Estimates, from a fitted model

# ML-estimated volume per atom [Å³ per atom]; ML-estimated heat conductivity [W/mK]; ML-estimated formation enthalpy [eV/atom]
Au2B 14.01 33 0.19
As2TeO8 13.11 7.8 -1.3
ErCuO2 14.95 5.9 -2.7
KLaP2S7 24.7 0.9 -1.1
K4N6IClO 21.7 0.9 -0.79
Cd0.92Zn0.08Se 27.6 4.0 -0.73
Rb4SiO4 20.0 0.8 -2.3
TlVCo2 13.75 10 0.08
Mg2Zn6Te3O9F10 12.68 1.4 -2.2
SrYFe2O5 12.40 3.6 -2.6
SrGa2SO3 16.47 2.7 -2.3
EuF26H2K2V4 14.39 1.2 -2.9
ScPd1.2Sn0.8 18.56 14 -1.0
Ho6Fe0.5Co0.5Sb2 26.1 1.1 -0.69
TlPH3O4F 12.50 0.77 -1.6
H4C12S4Br2Cl2O2 15.56 2.0 0.02
BaV3SnFeO12 14.72 2.5 -2.4
K6Tb2TiSi4S16 25.5 0.79 -1.5
Ba2SiNd2CaO8 15.36 1.3 -3.5
SBr2O8 (P21/c) 15.38 1.6 -0.26
Na2LiCoC6N6 15.25 2.0 -0.12
Ba3CePt2O9 14.86 2.3 -2.4
MgS2O5 13.83 3.5 -1.8
TiSeO4 13.16 1.8 -2.1